| Formula | Symmetry | Theory | Result |
|---|---|---|---|
| Pb2O(SO4) | C2/m | ML-r²SCAN | mh 1.99 m0 |
| Ac4HfZrP4Se4 | P-42m | ML-r²SCAN | mh 0.73 m0 |
| Ba6P3I2F | P-3m1 | ML-r²SCAN+rVV10 | mh 3.9 m0 |
| C6H17K2N3O5S2 | P21 | ML-r²SCAN+rVV10 | mh 12.9 m0 |
| MgSnS2 | Pmc21 | ML-r²SCAN+rVV10, averaged at 300 K | average hole effective mass 0.48 m0 |
| NaCu3S2 | P-3m1 | ML-r²SCAN+rVV10 | mh 0.73 m0 |
| CrHfSnO6 | P-31c | ML-r²SCAN+U | mh 3.4 m0 |
| TbInF4 | P3m1 | ML-r²SCAN | mh 1.86 m0 |